Output of a DFT surrogate for real and hypothetical materials.

With ML-r2SCAN, we obtain for RuSi2O6 [No. 4] a heat of formation of -2.3 eV/atom.
Calculations on EuMgSe [No. 129] with ML-r2SCAN yield a heat of formation of -1.4 eV/atom.